A fitted model's guesses (not calculations).

Y2Ir5Co4 (space group Fmmm), (111) surface; ML-DFT-r2SCAN; azimuthally averaged tensile surface stress: 2.15 N/m
Ga3In4O (space group I-42m, #121), (1 0 1) face; ML-r²SCAN+rVV10; azimuthally averaged tensile surface stress: 0.72 N/m
copper tetraborate (space group Pmn2_1, #31), (1 1 0) face; ML-DFT-r2SCAN; azimuthally averaged tensile surface stress: 0.64 N/m
PuSeS (space group Pnma, #62), (1 1 1) face; ML-DFT-r2SCAN; azimuthally averaged tensile surface stress: 1.08 N/m